# Properties predicted by machine learning for real and hypothetical materials (not first-principles results)

Within an ML model of a dielectric-dependent hybrid+SOC, a K0.5Ag0.5SbO3/Ba0.5Ca0.5Sn0.25Ge0.75O3 heterostructure on NdScO3(001) (remark: this method failed a lab check) is found to have a hole barrier from the first layer into the second of 0.58 eV.
Within ML-DFT (r2SCAN), Pt8NiLa2Ca in R-3m, #166 is found to have a bulk modulus of 165 GPa.
The (211) surface of Pb16Ti15GeO48 in I4/mmm (from the bulk band edges) was studied in ML-DFT (r2SCAN), where its ionization potential equals 5.44 eV.
Within ML-DFT (r2SCAN), Ti2In2O in P-3m1 is found to have a plasma frequency of 3.76 eV.
C16H12CuN4O4 in C2/c, #15 was studied in ML-r²SCAN+rVV10, where its formation energy equals -0.18 eV per atom.
Cl_Se in fischesserite AuAg3Se2 was studied in ML-DD-RSH-CAM (remark: further charges may be stable), where its transition level above valence band (+1/0) equals 0.95 eV.
Within ML-DFT (r2SCAN), LiAsSe2 in R-3m is found to have a hole mass of 0.68 m_e.
Within ML-DFT (r2SCAN), CuPd4La2Ge3 in P-4m2, #115 is found to have a shear modulus of 26.3 GPa.